Surrogate-model predictions

[ML-predicted r²SCAN+rVV10] Zr (0001) (P63/mmc) with an Y5Si3 (10-10) (P63/mcm) overlayer: interfacial work of separation = 3.02 J/m2
[ML-predicted r²SCAN+rVV10] Bi2Se3 (0001) (R-3m) with an AgInSe2 (110) (I-42d) overlayer: interfacial work of separation = 0.2 J/m2
[ML-predicted r²SCAN+rVV10] W (110) (Im-3m) with a Hf3AlN (021) (Cmcm) overlayer: interfacial work of separation = 4.74 J/m2
[ML-predicted r²SCAN+rVV10] Ag2GeS3 (100) (Cmc21) with a Hf (10-10) (P63/mmc) overlayer (remark: this method failed a lab check: work of separation): interfacial work of separation = 2.94 J/m2
[ML-predicted r²SCAN+rVV10] Ca2Ge (100) (Pnma) with a Cs (110) (Im-3m) overlayer (remark: this method failed a lab check: work of separation): interfacial work of separation = 0.34 J/m2
[ML-predicted r²SCAN+rVV10] VFeSb (110) (F-43m) with a Nb3Au (110) (Pm-3n) overlayer (remark: this method failed a lab check: work of separation): interfacial work of separation = 4.02 J/m2
[ML-predicted r²SCAN+rVV10] P-3m1 SrMg2Bi2(0001) on I-42d AgInS2(110): interfacial work of separation = 0.89 J/m2
[ML-predicted r²SCAN+rVV10] Pm-3m Fe4N(111) on I4/mmm Sr2TiO4(001) (remark: this method failed a lab check: work of separation): interfacial work of separation = 1.42 J/m2